Surrogate-model predictions

| Crystal | Method | Work of separation [J/m²] |
|---|---|---|
| rhombohedral bismuth ferrite (11-20)/perovskite yttrium scandate (001) | surrogate r²SCAN+rVV10 | 3.05 |
| P-4m2 Si3Ge(210) [diamond structure (310)] on P63/mmc SrAgP(10-10) | surrogate r²SCAN+rVV10 | 1.28 |